Properties predicted by machine learning (not simulated directly):

Compound & Symmetry & Case & Method & Remark & Result \\
\hline
platinum(110) contact to monolayer tin selenide & - & - & ML-r2SCAN+rVV10 & - & unrelaxed work of separation 3.30 J/m² \\
monoclinic PdGeSeS$_{2}$ & C2/m & T = 300 K & ML-r2SCAN+rVV10 & - & isotopically pure lattice thermal conductivity 13.1 W/(m K) \\
amorphous La98Al2 oxynitride with 38% N & - & - & ML-r²SCAN & a learned potential made the glass & static dielectric constant 28.1 \\
tetragonal TiTaN$_{2}$ & P4/mmm & - & ML-PBEsol with spin–orbit coupling & - & phonon-limited resistivity at 300 K 15.5 μΩ cm \\
monoclinic Hf$_{3}$Ag$_{4}$SO$_{7}$ & Cm & - & ML-r²SCAN & - & static dielectric constant 17.6 \\
Hf3Co5Ge3Rh2Au & Pmmm & - & ML-r²SCAN & - & predicted band gap 0.00 eV \\
tetragonal TaPd$_{4}$Ni$_{4}$ & I4/mmm & - & ML-r²SCAN & - & bulk modulus 205 GPa \\
Ac2Si2S7 & P21/c & Ac migration by the vacancy mechanism, charge: 1, path: the easiest & ML-HSE06 on a learned potential's paths & - & migration barrier 1.39 eV \\
In0.3125Ga0.6875P/Al0.875Ga0.125As on GaAs(001) & - & - & ML-HSE06 with spin–orbit coupling & this method failed a lab check & hole barrier from the first layer into the second 0.08 eV \\
rhombohedral La$_{2}$CoMnO$_{6}$ & - & - & ML-r2SCAN+U & without LO-TO splitting & highest zone-center phonon frequency 649 cm-1 \\
orthorhombic Mn$_{2}$SnO$_{5}$ & Cmcm & - & ML-r²SCAN & - & shear modulus 61 GPa \\
P63/mmc Ru(10-10) on R-3 Ba2BiSbO6(10-14) & - & - & ML-r2SCAN+rVV10 with HSE06 band edges & this method failed a lab check & electron barrier 1.16 eV \\
Hf$_{0.37}$B$_{0.36}$Co$_{0.16}$Ta$_{0.11}$ metallic glass & - & - & ML-r²SCAN & a learned potential made the glass & density 12.21 g/cm³ \\
tetragonal Y$_{3}$Ru$_{3}$Cu$_{8}$ & I4/m & - & ML-r²SCAN & - & shear modulus 40.1 GPa \\
AgMgPO4 & P1 & interstitial Ag & ML-HSE06 & further charges may be stable & transition level above valence band (0/-1) 3.23 eV \\
trigonal LaZnGeH & P3m1 & - & ML-HSE06 & - & electronic permittivity 18.2 \\